Fm-3m YP(100) on P-3m1 HfSe2(0001) by ML-r²SCAN+rVV10 (remark: this method failed a lab check) → work of separation 0.5 J/m²
TiSi₂ (010) (Cmcm) deposited on palmierite-type Ba₃V₂O₈ (0001) by ML-r²SCAN+rVV10 (remark: this method failed a lab check) → work of separation 0.8 J/m²